Learned estimates of DFT results for materials that may not exist (not simulated directly):

* Tb2O2(CN2) (space group P-3m1), at 300 K: ML-r2SCAN meta-GGA isotopically pure lattice thermal conductivity 9.4 W/(m K)
* Sb4P6Se10S15 (space group C2/m): ML-r2SCAN meta-GGA mean lattice thermal conductivity with one isotope of each element at 300 K by the Boltzmann equation in r2SCAN 0.54 W/(m K)
* RuSi (space group P213), at 300 K: ML-r2SCAN meta-GGA isotopically pure lattice thermal conductivity 17.3 W/(m K)
* nickel manganese oxide (Ni3Mn2O6) (space group I4/mmm), at 300 kelvin: ML-r2SCAN+U isotopically pure lattice thermal conductivity 13.8 W/(m K)